Estimates from a network trained on simulations for possibly hypothetical materials (not simulated directly):

[ML-r2SCAN] Ba3Ag deposited on a-Al2O3 (remark: a learned potential made the glass): work of adhesion W_ad for rigid separation = 2.3 J m⁻²